Estimates, from a fitted model

Columns: ML-estimated θ_D [K]; ML-estimated compression modulus [GPa]; ML-estimated formation enthalpy [eV/atom]; ML-estimated average atomic volume [Å³ per atom]
Cs2SiH6 | 180 11.8 -0.24 18.3
Mg3Rh7 | 340 166 -0.24 15.0
Ba2Cu2Mn(SeO)2 | 230 65 -1.70 18.7
Ba7Zr3 | 120 14.0 0.08 46
Ag2O0.9S0.1 | 150 75 -0.22 16.7
Ne0.99Cu0.01 | 94 1.59 -1.54 18.9
As2Cu9O | 260 107 -0.10 13.2
AlRu2Zr | 410 210 -0.74 15.2
Ca0.62PPd3Sr0.38 | 230 113 -0.85 17.1
ZnGa2 | 290 65 -0.06 17.8
NiPSc | 530 152 -1.26 14.0
Ta2Be (I4/mcm) | 350 201 -0.13 14.8
AuCu4Tm | 270 134 -0.33 14.6
CuGeSr | 260 57 -0.44 23
N4Na7Zn | 380 42.4 -0.16 16.4
YTi6Sn6 | 370 104 -0.52 20
CuO6TeTi (P42nm, tetragonal) | 530 151 -1.80 11.0
AsLaNiS | 290 88 -1.40 19.9
CaCo4P12 (Im-3, cubic) | 620 147 -0.54 14.1
Fe0.29Ni2.71P | 380 201 -0.47 11.1
B4Co4Y | 630 216 -0.48 10.0
Dy2Zr | 200 52 -0.06 29
Au2BiSm | 150 86 -0.70 23
CoLaPS | 350 92 -1.48 19.3
Ga20.41Mo4S0.59 | 270 86 -0.17 17.9
IrSnYb (Pnma, orthorhombic) | 210 128 -0.76 20
Ir2LaMg2 | 220 96 -0.51 20
Hg2Mn2O7 (Fd-3m, cubic) | 290 155 -1.13 12.0
CaOs2Pb | 210 123 0.07 19.6
Mn2O7W2 | 390 147 -2.20 11.6
C7Pr5Re2 | 330 136 -0.39 16.1
MnSiNi2 | 350 168 -0.44 11.7